ML estimates for real and hypothetical materials (not calculations).

[ML-r2SCAN meta-GGA] amorphous Fe91Sr9 oxide (remark: a learned potential made the glass): DC dielectric constant = 14.8
[ML-r²SCAN+rVV10] BaCa2Cd6Te9 (space group Pc, monoclinic), at 300 K: κL (isotopically pure) = 0.44 W/m-K
[ML-r²SCAN+rVV10] SmSI(0001) on a TiSi2(010) (Cmcm) substrate (remark: this method failed a lab check): ideal work of separation = 0.56 J m⁻²
[ML-r2SCAN meta-GGA] crystalline Ti3AlN4 on a-ZrO2, interfacial oxygen 4.5 nm⁻² (remark: a learned potential made the glass; this method failed a lab check): metal gate effective work function = 4.56 eV
[ML-r²SCAN with HSE06 band edges] SrB2C2 (space group I4/mcm), B vacancy (remark: further charges may be stable): donor level (+1/0) above Ev = 0.83 eV
[ML-r²SCAN+rVV10] Lu2OsIr3 (space group P63/mmc): B0 = 236 GPa
[ML-r²SCAN+rVV10] Sr5As2P6 (space group C2/m) (remark: without LO-TO splitting): highest Γ-point phonon frequency = 435 1/cm
[ML-r²SCAN+rVV10 with HSE06 band edges] CaZn2As2(0001)/AlInP2(100) [zincblende (110)] interface: valence band offset ΔEv (positive if lower in the substrate) = 0.77 eV
[ML-r2SCAN meta-GGA] KB4CN3 (space group P-6m2), (10-11) surface: IP = 3.48 eV
[ML-r²SCAN+U] LuNbO3 (011) surface (space group Pnma, orthorhombic): surface energy per unit area = 1.53 J m⁻²
[ML-r²SCAN+rVV10] BL Ta3WSe8 (remark: this method failed a lab check): W_sep = 0.363 J m⁻²
[ML-r2SCAN meta-GGA] amorphous Pb67Ta18Mo8Ni7 (remark: a learned potential made the glass): energy of formation ΔEf = 0.22 eV per atom
[ML-r2SCAN meta-GGA] As4In4MgS (11-20) surface (space group R3m, rhombohedral): IP = 5.20 eV
[ML-r2SCAN meta-GGA] La2Se5Sr2 (space group P4/nmm, tetragonal): heat of formation = -2.29 eV per atom
[ML-r²SCAN with HSE06's shift] amorphous 57Ga2O3–43Sc2O3 (mol%) (remark: a learned potential made the glass; this method failed a lab check): estimated Tauc optical gap = 4.53 eV
[ML-r²SCAN+rVV10] amorphous Al73In27 oxide (remark: a learned potential made the glass): Young's modulus = 141 GPa
[ML-r2SCAN meta-GGA] GaHf3Mn8 (space group P3m1, trigonal): heat of formation = -0.14 eV per atom
[ML-r²SCAN+rVV10 and HSE06] BGeO5P (space group C2/c, monoclinic): ε(0) = 12.9
[ML-HSE06 hybrid DFT] SrSiO3 (space group Pm-3m), (211) surface, from the bulk band edges: IP = 7.06 eV
[ML-r²SCAN+rVV10] Pt(111) on a Mg2NF(100) substrate, fit 3 (remark: this method failed a lab check): ideal work of separation = 1.84 J m⁻²
[ML-r2SCAN meta-GGA] BaGe6La4Si18Y3 (space group P-6m2, hexagonal): average linear thermal expansivity at T = 300 K = 12.8 10⁻⁶/K
[ML-r²SCAN and r²SCAN+rVV10] Ag10Ge5S6Se5Te4 (space group Imm2, orthorhombic): ε(0) = 11.7
[ML-r2SCAN meta-GGA] hafnium metal (space group Fm-3m, cubic), dilute Sn impurity: solution energy E_sol (elemental solute reference) = -0.90 eV
[an ML model of a learned potential] amorphous La50Pd50 oxide: specific mass = 5.13 g/cm³